Estimated by a model fitted to DFT

{"compound": "cubic ThN (100) covered by orthorhombic Ni2Ge (101)", "method": "estimated r²SCAN+rVV10", "separation work [J/m²]": 2.75}
{"compound": "tetragonal Fe2B (101) covered by orthorhombic Ru5Si3 (010)", "method": "estimated r²SCAN+rVV10", "separation work [J/m²]": 4.07}
{"compound": "cubic BeTe (111)B covered by hexagonal YSF (0001)", "method": "estimated r²SCAN+rVV10", "separation work [J/m²]": 1.05}
{"compound": "orthorhombic Cr3C (011) covered by hexagonal Sm (0001)", "method": "estimated r²SCAN+rVV10", "separation work [J/m²]": 3.62}
{"compound": "tetragonal Pd4Se (100) covered by tetragonal IrO2 (101)", "method": "estimated r²SCAN+rVV10", "separation work [J/m²]": 2.12}
{"compound": "Pm-3m VRh3(100) on Pm-3m PrMg(100)", "method": "estimated r²SCAN+rVV10", "separation work [J/m²]": 3.96}
{"compound": "P6/mmm YB2(10-11) on P63/mmc Zr(10-10)", "method": "estimated r²SCAN+rVV10", "separation work [J/m²]": 3.22}
{"compound": "tetragonal NiF2 (100) covered by cubic NdPt2 (110)", "method": "estimated r²SCAN+rVV10", "remark": "this method failed a lab check: work of separation", "separation work [J/m²]": 1.62}
{"compound": "cubic Pb (110) covered by tetragonal Nb5Te4 (100)", "method": "estimated r²SCAN+rVV10", "separation work [J/m²]": 0.47}
{"compound": "monoclinic Ni5Ge3 (100) covered by rhombohedral PtCoO2 (01-12)", "method": "estimated r²SCAN+rVV10", "separation work [J/m²]": 2.41}
{"compound": "cubic Cu (100) covered by hexagonal YGa2 (10-11)", "method": "estimated r²SCAN+rVV10", "separation work [J/m²]": 2.53}
{"compound": "tetragonal NbIr (110) covered by hexagonal VB2 (10-11)", "method": "estimated r²SCAN+rVV10", "separation work [J/m²]": 4.71}
{"compound": "cubic LaMg (110) covered by hexagonal Mg (10-10)", "method": "estimated r²SCAN+rVV10", "separation work [J/m²]": 1.51}
{"compound": "trigonal La2O3 (01-11) covered by cubic CsCl (110)", "method": "estimated r²SCAN+rVV10", "separation work [J/m²]": 0.38}
{"compound": "cubic SrF2 (110) covered by tetragonal Mo2N (001)", "method": "estimated r²SCAN+rVV10", "remark": "this method failed a lab check: work of separation", "separation work [J/m²]": 0.77}
{"compound": "monoclinic ZrS3 (001) covered by hexagonal V2GaC (0001)", "method": "estimated r²SCAN+rVV10", "remark": "this method failed a lab check: work of separation", "separation work [J/m²]": 3.54}
{"compound": "monoclinic Bi2Ti4O11 (201) covered by tetragonal Pt2Si (101)", "method": "estimated r²SCAN+rVV10", "remark": "this method failed a lab check: work of separation", "separation work [J/m²]": 0.88}
{"compound": "cubic RuAl (110) covered by cubic NbC (100)", "method": "estimated r²SCAN+rVV10", "separation work [J/m²]": 3.16}
{"compound": "P63/mmc BaAgP(10-10) on I41/amd ZrSiO4(110)", "method": "estimated r²SCAN+rVV10", "separation work [J/m²]": 0.37}
{"compound": "Fmmm Cs2P3(001) on P-3m1 TiS2(0001)", "method": "estimated r²SCAN+rVV10", "separation work [J/m²]": 0.4}
{"compound": "cubic BaSe (100) covered by cubic SmRh (100)", "method": "estimated r²SCAN+rVV10", "remark": "this method failed a lab check: work of separation", "separation work [J/m²]": 1.21}
{"compound": "tetragonal TaP (103) covered by orthorhombic W2C (111)", "method": "estimated r²SCAN+rVV10", "separation work [J/m²]": 3.5}
{"compound": "rhombohedral YOF (0001) covered by trigonal BaMg2Sb2 (0001)", "method": "estimated r²SCAN+rVV10", "separation work [J/m²]": 0.42}
{"compound": "hexagonal NiSb (10-10) covered by hexagonal YCu5 (11-21)", "method": "estimated r²SCAN+rVV10", "separation work [J/m²]": 2.01}
{"compound": "P-62m Pt2Ge(10-10) on P63/m Nb3S4(10-10)", "method": "estimated r²SCAN+rVV10", "separation work [J/m²]": 1.94}
{"compound": "P42/mnm IrO2(101) on I-42d CdSnP2(110)", "method": "estimated r²SCAN+rVV10", "remark": "this method failed a lab check: work of separation", "separation work [J/m²]": 1.76}
{"compound": "cubic FeCo (110) covered by hexagonal LiPd (10-11)", "method": "estimated r²SCAN+rVV10", "separation work [J/m²]": 2.79}
{"compound": "rhombohedral Ga2O3 (01-12) covered by tetragonal Pt3Ge (101)", "method": "estimated r²SCAN+rVV10", "remark": "this method failed a lab check: work of separation", "separation work [J/m²]": 1.55}
{"compound": "tetragonal Nb5Se4 (100) covered by cubic V3Sn (110)", "method": "estimated r²SCAN+rVV10", "separation work [J/m²]": 3.17}
{"compound": "trigonal Mg3Sb2 (0001) covered by hexagonal BN (0001)", "method": "estimated r²SCAN+rVV10", "separation work [J/m²]": 0.31}
{"compound": "I4/mmm NbPd3(112) on Fm-3m Rh(100)", "method": "estimated r²SCAN+rVV10", "separation work [J/m²]": 4.63}
{"compound": "Pa-3 CuS2(100) on Fm-3m Rh(100)", "method": "estimated r²SCAN+rVV10", "separation work [J/m²]": 2.77}